Machine-learning estimates, not calculations

When migration of the Co interstitial in tetragonal ZrO₂ (neutral) is calculated with ML-predicted r2SCAN, the migration barrier is 1.27 eV.
When a La–Si defect pair (La(Ga)–Si(N)) in wurtzite GaN is calculated with estimated HSE06 (remark: shallow levels aren't counted), the transition level above valence band (+3/+2) is 0.73 eV.
We ran ML-estimated HSE06 on Nb on Hf's site next to interstitial Fe in monoclinic HfO2 (space group P21/c) and found that its binding energy (positive if they attract) (Nb_Hf(+1) + Fe_i(+3) → Nb_Hf–Fe_i(+4)) is -0.56 eV.
When diffusion of C-site S via C vacancies in 4H-SiC (-2 charge state) is calculated with ML-predicted r2SCAN, the migration barrier is 3.81 eV.
When an As–N defect pair (As(N)–Nᵢ) in wurtzite AlN (space group P6₃mc, #186) is calculated with estimated HSE06, the binding energy (positive if they attract) (between neutral defects) is 0.61 eV.
We ran ML-HSE06 on a Si–Cu defect pair (Si(Al)–Cuᵢ) in theta-Al₂O₃ and found that its binding energy (positive if they attract) (Fermi level at the conduction band's bottom) is 0.91 eV.